Neural-network predictions:

| formula | symmetry | functional | hydrostatic bulk modulus [GPa] |
|---|---|---|---|
| Sc<sub>3</sub>Ti<sub>5</sub>O<sub>8</sub> | P4/mmm | ML-r2SCAN | 197 |
| CaAu<sub>2</sub>ZnIn<sub>2</sub> | P-3m1 | ML-r2SCAN | 59 |
| PrRuIn | Pnma | ML-r2SCAN | 93 |
| Ac<sub>2</sub>Al<sub>9</sub> | I4/mmm | ML-r2SCAN | 67 |
| WP<sub>4</sub> | C2/c | ML-r2SCAN | 144 |
| La2IrPd3Ga4 | P-4m2 | ML-r2SCAN | 114 |
| CaCu2SiC | Cmcm | ML-r2SCAN | 113 |
| Ti2InIr | P4/mmm | ML-r2SCAN | 147 |
| Y<sub>3</sub>Sc<sub>9</sub>Mn<sub>2</sub>Co<sub>6</sub>Cu<sub>24</sub> | R3m | ML-r2SCAN | 116 |
| Cr<sub>2</sub>IrO<sub>6</sub> | Pc | ML-r2SCAN | 230 |
| Pt2Au2Zn | I4/mmm | ML-r2SCAN | 185 |
| Y4Ir3 | I-43d | ML-r2SCAN | 102 |
| HfRh6P4 | P-6m2 | ML-r2SCAN | 231 |
| AlMoF6 | R-3 | ML-r²SCAN+U | 30 |
| Mg<sub>4</sub>Fe<sub>2</sub>CoGe | P-4m2 | ML-r2SCAN | 70 |
| Zr2RuIn3 | P63/mmc | ML-r2SCAN | 119 |
| Zn<sub>3</sub>InCu<sub>2</sub>Ni<sub>2</sub> | R-3m | ML-r2SCAN | 132 |
| GaAlS3 | Cc | ML-r²SCAN+rVV10 | 37 |
| Y3RuIn3Sn2 | P-62m | ML-r2SCAN | 76 |
| AcCuSe<sub>2</sub> | P2<sub>1</sub>/c | ML-r²SCAN+rVV10 | 59 |
| Sr2WF8 | C2/m | ML-r²SCAN+U | 55 |
| VMnRhPt | Pmmm | ML-r2SCAN | 186 |
| C4H5AgN4As2 | Pmm2 | ML-r²SCAN+rVV10 | 17 |
| Ca<sub>2</sub>InTaO<sub>6</sub> | I4/m | ML-r2SCAN | 163 |